Estimated by a model fitted to DFT

estimated r2SCAN+rVV10 predicts that F-43m InP (111)B on top of R-3m Sb2Te2Se (0001) has a work of interfacial separation of 0.26 J/m2.
estimated r2SCAN+rVV10 gives R-3m Ca2Pt3O8 (0001) on top of P-3m1 SnS2 (0001) a work of interfacial separation of 0.47 J/m2.
estimated r2SCAN+rVV10 predicts that P6/mmm ScB2 (11-20) on top of Pm-3n Nb3Au (100) has a work of interfacial separation of 4.62 J/m2.
estimated r2SCAN+rVV10 gives Ia-3 La2O3 (110) on top of Fm-3m K2Te (110) a work of interfacial separation of 0.67 J/m2.